These calculated values have been blurred a little, so none is exact.

The approximate hybrid DFT (HSE06) value of the segregation energy (from the interior of Si) for Mg in place of Ge or Si at the interface of Si0.5Ge0.5 on Si(001) (1.69×10¹⁴ per cm²) (remark: the alloy is an ordered stand-in) is about -0.6 eV.
The transition level above valence band (+1/0) that approximate hybrid DFT (HSE06) assigns to Ge on Zr's site next to La on Zr's site in monoclinic ZrO2 (P21/c) (remark: the host may rearrange around Ge_Zr–La_Zr(+1)) is about 0.4 eV.
For monolayer YOI stacked on monolayer MoTeSe, the approximate r²SCAN+rVV10 with HSE06 band edges electron barrier from the lower sheet into the upper is 1.8 eV.
Turning to tin replacing silicon at site 1 (surrounded by 2 Ge and 2 Si) in atomic layer 3 of sample 15 of an amorphous Ti0.50(Si,Ge)0.50 contact on Si0.5Ge0.5, the approximate HSE06 + SOC segregation energy from the bulk amounts to 0.1 eV.
For monolayer SnS2 stacked on monolayer Mo0.75W0.25S2, the electron barrier from the lower sheet into the upper expected from approximate r²SCAN+rVV10 with HSE06 band edges is about -0.45 eV.
In approximate r²SCAN (Ansatz, on VASP's structure), the shift of the electron barrier associated with S for Si in plane 2 (site 4, with 1 Co and 4 Si as neighbours) at a contact of amorphous Co0.50Si0.50 on Si, sample 2 is -0.47 eV.
The approximate hybrid DFT (HSE06) data give the binding energy (positive if they attract) (between neutral defects) for the N_O-V_O complex in zircon (ZrSiO4) as about 1.80 eV.
The approximate LDA (Quantum ESPRESSO, on a learned potential's structure) value of the segregation energy per defect for a Σ5 (210) boundary in iridium containing a substitutional chlorine impurity at the expanded site is -1.63 eV.
The metastable transition level above valence band (+1/0) that approximate hybrid DFT (HSE06) assigns to the F_O-P_Ge complex in quartz-type germania (remark: F_O–P_Ge(0) has rearranged away from the named sites) is 2.9 eV.
Density functional theory with approximate DFT (r2SCAN) puts the metastable transition level above valence band (+1/0) for Se on As's site next to a vacancy of As in zinc-blende GaAs (F-43m) (remark: the host may rearrange around Se_As–v_As(0); Se_As–v_As can rearrange into a lower defect) at about 0.42 eV.
System: arsenic replacing silicon at site 1 (surrounded by 2 Ge and 2 Si) in atomic layer 3 of sample 1 of an amorphous Ni0.50(Si,Ge)0.50 contact on Si0.5Ge0.5; functional: approximate r²SCAN (VASP, relaxed); shift of the electron barrier: about -0.5 eV.
We consider the beryllium–vacancy pair moving on the aluminum sublattice in corundum aluminum oxide (R-3c, charge state -4) (remark: The guest and the vacancy have formal charges of one sign, so they may repel, and be kept together only by the definition), for which the approximate DFT (r2SCAN) upper bound on the migration barrier (in all three dimensions) is about 2.03 eV.
If you need the transition level above valence band (+1/0) for Li on Mg's site next to a vacancy of O in MgO (Fm-3m), approximate hybrid DFT (HSE06) gives 3.3 eV.
What does approximate DFT (r2SCAN) give for the transition level above valence band (-1/-2) of the C_Al-Ca_Al complex in sapphire (aluminum oxide)? 4.85 eV.
For the migration barrier (in all three dimensions) for migration of the carbon interstitial in bcc molybdenum (Im-3m), the approximate DFT (r2SCAN) value is about 1.6 eV.
Modelling monolayer Mo0.5W0.5Te2 stacked on monolayer MoTeS with approximate r²SCAN+rVV10 with HSE06 band edges, one finds that the electron barrier from the lower sheet into the upper is 1.02 eV.
Method: approximate DFT (r2SCAN); property: segregation energy (from the interior of AlAs); structure: substitutional Se on the As site at the AlAs/GaAs(001) interface (0.78·10¹⁴ at./cm²); value: 0.00 eV.
Turning to the tin–vacancy pair moving on the zinc sublattice in zinc-blende ZnS (F-43m, charge state 0), the approximate DFT (r2SCAN) top of the highest hop in which the guest moves amounts to 1.4 eV.
